{"compound": "Au3Te4V", "space_group": "#215", "system": "Au self-interstitial, defect formation energy minimized over growth conditions", "method": "ML-r2SCAN with HSE06 band edges", "remark": "further charges may be stable", "formation energy with Fermi level at valence band top (charge 0) [eV]": 1.07}
{"compound": "ordered CdTe0.25Se0.75", "space_group": "#25", "system": "substitutional I on the Se site, defect formation energy minimized over growth conditions", "method": "ML-r2SCAN+rVV10 with HSE06 band edges", "remark": "further charges may be stable", "formation energy with Fermi level at valence band top (charge 0) [eV]": 0.65}
{"compound": "Ca4S5Sn", "space_group": "#139", "system": "Sn-on-Ca antisite, defect formation energy minimized over growth conditions", "method": "ML-r2SCAN+rVV10 with HSE06 band edges", "remark": "further charges may be stable", "formation energy with Fermi level at valence band top (charge 0) [eV]": 0.36}
{"compound": "F10PdTe2", "space_group": "#15", "system": "F self-interstitial, defect formation energy minimized over growth conditions", "method": "ML-r2SCAN+rVV10 with HSE06 band edges", "remark": "further charges may be stable", "formation energy with Fermi level at valence band top (charge 0) [eV]": 1.22}
{"compound": "O5STh2", "space_group": "#114", "system": "O self-interstitial, defect formation energy minimized over growth conditions", "method": "ML-r2SCAN with HSE06 band edges", "remark": "further charges may be stable", "formation energy with Fermi level at valence band top (charge 0) [eV]": 1.88}
{"compound": "hafnium vanadate (HfV2O7)", "space_group": "#205", "system": "H in an interstitial position, defect formation energy minimized over growth conditions", "method": "ML-r2SCAN with HSE06 band edges", "remark": "further charges may be stable", "formation energy with Fermi level at valence band top (charge 0) [eV]": 0.91}
{"compound": "ordered Mg0.75Hg0.25S", "space_group": "#215", "system": "substitutional Cd on the Hg site, defect formation energy minimized over growth conditions", "method": "ML-r2SCAN with HSE06 band edges", "remark": "further charges may be stable", "formation energy with Fermi level at valence band top (charge 0) [eV]": -0.02}
{"compound": "C3Ca3MgSi", "space_group": "#3", "system": "substitutional In on the Si site, defect formation energy minimized over growth conditions", "method": "ML-r2SCAN with HSE06 band edges", "remark": "further charges may be stable", "formation energy with Fermi level at valence band top (charge 0) [eV]": 1.78}
{"compound": "Bi6O20P4Sr", "space_group": "#2", "system": "substitutional vanadium on the Bi site, defect formation energy minimized over growth conditions", "method": "ML-r2SCAN with HSE06 band edges", "remark": "further charges may be stable", "formation energy with Fermi level at valence band top (charge 0) [eV]": 1.31}
{"compound": "B2GaN3", "space_group": "#8", "system": "Ga vacancy, defect formation energy minimized over growth conditions", "method": "ML-r2SCAN with HSE06 band edges", "remark": "further charges may be stable", "formation energy with Fermi level at valence band top (charge 0) [eV]": 7.18}
{"compound": "O7Ra3Sn2", "space_group": "#42", "system": "substitutional F on the O site, defect formation energy minimized over growth conditions", "method": "ML-r2SCAN with HSE06 band edges", "remark": "further charges may be stable", "formation energy with Fermi level at valence band top (charge 0) [eV]": 1.01}
{"compound": "Fe2TiSi", "space_group": "Fm-3m", "system": "As on Si's site, in the growth that favours it most", "method": "ML-r2SCAN with HSE06 band edges", "remark": "further charges may be stable", "formation energy with Fermi level at valence band top (charge 0) [eV]": 2.33}
{"compound": "boron nitride (BN)", "space_group": "#186", "system": "substitutional Si on the B site, defect formation energy minimized over growth conditions", "method": "ML-r2SCAN with HSE06 band edges", "remark": "further charges may be stable", "formation energy with Fermi level at valence band top (charge 0) [eV]": 5.81}
{"compound": "Be2Si2AsP3", "space_group": "C2", "system": "O on As's site, in the growth that favours it most", "method": "ML-r2SCAN with HSE06 band edges", "remark": "further charges may be stable", "formation energy with Fermi level at valence band top (charge 0) [eV]": 3.44}
{"compound": "CsAgThS3", "space_group": "Cmcm", "system": "Ag vacancy, in the growth that favours it most", "method": "ML-r2SCAN+rVV10 with HSE06 band edges", "remark": "further charges may be stable", "formation energy with Fermi level at valence band top (charge 0) [eV]": 1.12}
{"compound": "ScN", "space_group": "Fm-3m", "system": "C on N's site, in the growth that favours it most", "method": "ML-r2SCAN with HSE06 band edges", "remark": "further charges may be stable", "formation energy with Fermi level at valence band top (charge 0) [eV]": 1.21}
{"compound": "CaZn2Se3", "space_group": "Cc", "system": "Zn on Ca's site, in the growth that favours it most", "method": "ML-r2SCAN with HSE06 band edges", "remark": "further charges may be stable", "formation energy with Fermi level at valence band top (charge 0) [eV]": 0.00}
{"compound": "F9Fe3LiNa2", "space_group": "#162", "system": "Fe-on-F antisite, defect formation energy minimized over growth conditions", "method": "ML-r2SCAN with HSE06 band edges", "remark": "further charges may be stable", "formation energy with Fermi level at valence band top (charge 0) [eV]": 2.97}
{"compound": "TbMg2NbN4", "space_group": "Pmn21", "system": "Nb on Mg's site, in the growth that favours it most", "method": "ML-r2SCAN with HSE06 band edges", "remark": "further charges may be stable", "formation energy with Fermi level at valence band top (charge 0) [eV]": 3.36}
{"compound": "InTe", "space_group": "R-3m", "system": "N on Te's site, in the growth that favours it most", "method": "ML-r2SCAN+rVV10 with HSE06 band edges", "remark": "further charges may be stable", "formation energy with Fermi level at valence band top (charge 0) [eV]": 2.67}
{"compound": "Cu3NbSe4", "space_group": "P-43m", "system": "Nb on Cu's site, in the growth that favours it most", "method": "ML-r2SCAN+rVV10 with HSE06 band edges", "remark": "further charges may be stable", "formation energy with Fermi level at valence band top (charge 0) [eV]": 2.72}
{"compound": "SSb2Te2", "space_group": "#166", "system": "substitutional Cl on the S site, defect formation energy minimized over growth conditions", "method": "ML-r2SCAN+rVV10 with HSE06 band edges", "remark": "further charges may be stable", "formation energy with Fermi level at valence band top (charge 0) [eV]": 0.74}
{"compound": "Sr2GaSiP", "space_group": "P21/m", "system": "La on Sr's site, in the growth that favours it most", "method": "ML-r2SCAN+rVV10 with HSE06 band edges", "remark": "further charges may be stable", "formation energy with Fermi level at valence band top (charge 0) [eV]": 0.45}
{"compound": "Au2HfSeTe2", "space_group": "#12", "system": "Te-on-Se antisite, defect formation energy minimized over growth conditions", "method": "ML-r2SCAN with HSE06 band edges", "remark": "further charges may be stable", "formation energy with Fermi level at valence band top (charge 0) [eV]": -0.05}
{"compound": "Ag2BaO4Si", "space_group": "#23", "system": "Ba vacancy, defect formation energy minimized over growth conditions", "method": "ML-r2SCAN with HSE06 band edges", "remark": "further charges may be stable", "formation energy with Fermi level at valence band top (charge 0) [eV]": 1.95}
{"compound": "Cu3Ga3Se2Te4", "space_group": "#5", "system": "substitutional N on the Te site, defect formation energy minimized over growth conditions", "method": "ML-r2SCAN+rVV10 with HSE06 band edges", "remark": "further charges may be stable", "formation energy with Fermi level at valence band top (charge 0) [eV]": 2.55}
{"compound": "low-temperature Ge3Ru2", "system": "substitutional W on the Ge site, defect formation energy minimized over growth conditions", "method": "ML-r2SCAN with HSE06 band edges", "remark": "further charges may be stable", "formation energy with Fermi level at valence band top (charge 0) [eV]": 2.99}
{"compound": "RbDyO2", "space_group": "R-3m", "system": "Ba on Dy's site, in the growth that favours it most", "method": "ML-r2SCAN with HSE06 band edges", "remark": "further charges may be stable", "formation energy with Fermi level at valence band top (charge 0) [eV]": 1.85}
{"compound": "Cd2MgS3", "space_group": "#44", "system": "substitutional Zn on the Mg site, defect formation energy minimized over growth conditions", "method": "ML-r2SCAN with HSE06 band edges", "remark": "further charges may be stable", "formation energy with Fermi level at valence band top (charge 0) [eV]": 0.01}
{"compound": "Cu2ZnGeTe4", "space_group": "I-4", "system": "Cu on Zn's site, in the growth that favours it most", "method": "ML-r2SCAN+rVV10 with HSE06 band edges", "remark": "further charges may be stable", "formation energy with Fermi level at valence band top (charge 0) [eV]": 0.20}
{"compound": "calcium metaantimonate (CaSb2O6)", "space_group": "#162", "system": "Sb vacancy, defect formation energy minimized over growth conditions", "method": "ML-r2SCAN with HSE06 band edges", "remark": "further charges may be stable", "formation energy with Fermi level at valence band top (charge 0) [eV]": 8.24}
{"compound": "Sc2Se2Te", "space_group": "#166", "system": "Te vacancy, defect formation energy minimized over growth conditions", "method": "ML-r2SCAN+rVV10 with HSE06 band edges", "remark": "further charges may be stable", "formation energy with Fermi level at valence band top (charge 0) [eV]": 1.97}